Output of a DFT surrogate for real and hypothetical materials (not calculations)

1. interface of Mg0.25Zn0.75Se with Ga0.9375Al0.0625As, pseudomorphic on GaAs(001): ML-HSE06 + SOC (remark: this method failed a lab check) valence-band offset (Zn0.75Mg0.25Se minus Al0.0625Ga0.9375As) -1.09 eV
2. potassium titanium fluoride K5Ti2F12 (P-1): ML-r2SCAN enthalpy of formation -3.42 eV/atom
3. Ga3Te2S (C2/m): ML-HSE06 high-frequency dielectric constant ε∞ 7.46
4. Sc3Sn intermetallic (Cmcm), (021) facet: ML-RPBE RPBE adsorption energy of CO -2.97 eV
5. SrSmW2O8 (P-1): ML-r2SCAN bulk modulus K 99 GPa
6. interface of β-Al0.75In0.5Ga0.75O3 with β-Ga0.5Al1.5O3, pseudomorphic on β-Ga2O3(001): an ML model of a dielectric-dependent hybrid + SOC (remark: this method failed a lab check) conduction-band offset (β-Al1.5Ga0.5O3 minus β-Al0.75In0.5Ga0.75O3) 1.20 eV
7. Sr6CaHfB6O18 (R-3), Ta_Hf: ML-DD-RSH-CAM (remark: further charges may be stable) (-/0) charge transition level above the VBM 6.24 eV
8. lanthanum hafnate/4H-SiC: ML-r2SCAN with hybrid band edges (remark: a learned potential made the glass; this method failed a lab check) conduction-band offset (La2Hf2O7 minus 4H-SiC) 0.52 eV
9. potassium zinc tin oxide K2ZnSnO4 (I-4): ML-r2SCAN+U and HSE06 low-frequency dielectric constant 8.3
10. CeRbKAsS4 (P6_3): ML-r2SCAN+rVV10 predicted bandgap 0.93 eV
11. Th6MnSn7Pt3 (Pmn21), (011) surface: ML-r2SCAN+rVV10 E_vac − EF 3.83 eV
12. amorphous hafnium titanium aluminum oxide (Hf0.76Ti0.15Al0.09O1.955): ML-r2SCAN+rVV10 (remark: a learned potential made the glass) ρ 8.32 g/cc
13. Ti0.4Zr0.6O2/1L-WSe2: ML-r2SCAN with hybrid band edges (remark: a learned potential made the glass; this method failed a lab check) conduction-band offset (Zr0.6Ti0.4O2 minus WSe2) 0.35 eV
14. Pd4Au3Al2 (C2/m): ML-r2SCAN unscreened plasma frequency 6.07 eV
15. ThPdGa intermetallic (R-3): ML-r2SCAN ρ(300 K) 82 micro-ohm cm
16. interface of Cd0.6875Zn0.3125Se with In0.375Al0.5Ga0.125As, pseudomorphic on InP(001): ML-HSE06 + SOC (remark: this method failed a lab check) conduction-band offset (In0.375Al0.5Ga0.125As minus Zn0.3125Cd0.6875Se) 0.45 eV